ruthenium aluminide (110) on top of hafnium silicate (101) (zircon structure); ML-r2SCAN+rVV10 (remark: this method failed a lab check); work of separation W_sep: 1.43 J m⁻²
LiNaHgF4 (P21/m); ML-r2SCAN+rVV10; effective hole mass: 3.4 m₀
Sn7SbO16 (Immm), Sn and Sb on each other's sites, charge: 0; ML-r2SCAN meta-GGA; ΔE for site exchange of a nearby atom pair: -0.53 eV
V63WN64 (Fm-3m); ML-r2SCAN meta-GGA; predicted E_gap: 0.00 eV
TiRhPdZn (F-43m), (110) surface; ML-r2SCAN meta-GGA; surface energy: 1.62 J m⁻²
Sc5Ir4Si10 (P4/mbm); ML-DFT (PBEsol); resistivity ρ at 300 K: 83 μΩ-cm
TlSnUSe3 (Cmcm); ML-r2SCAN+rVV10; unscreened plasma frequency: 1.31 eV
Ni9Sn (Cmmm); ML-r2SCAN meta-GGA; direction-averaged coefficient of linear thermal expansion (CLTE) at 300 K: 12.3 ppm/K
Sc12Tl6Si52Ge9 (I-43d); ML-r2SCAN meta-GGA; unscreened plasma frequency: 1.48 eV
NdMg3Al7 (P1), (10-2) surface plane; ML-r2SCAN meta-GGA; work function φ: 3.88 eV
MnSc2TiO6 (R3), neutral v_{Ti}, Ti-rich; ML-r2SCAN+U; formation energy: 9.95 eV
YAgAl (Pnma), Ag–Al antisite pair, charge: 0; ML-r2SCAN meta-GGA; ΔE for site exchange of a nearby atom pair: 0.26 eV
C14H10N2O2 (P-1), (02-1) surface plane, from the bulk band edges; ML-HSE06 hybrid DFT; IP: 6.00 eV
Fe2HfAl (Fm-3m); ML-r2SCAN meta-GGA (remark: without LO-TO splitting); ω_max(Γ): 317 cm⁻¹
Ti4W5Re3Cu3 (I4mm); ML-r2SCAN meta-GGA; bulk modulus: 237 GPa
Hf4ZnAs2 (Cmcm), (011) surface; ML-r2SCAN meta-GGA; surface energy: 1.71 J m⁻²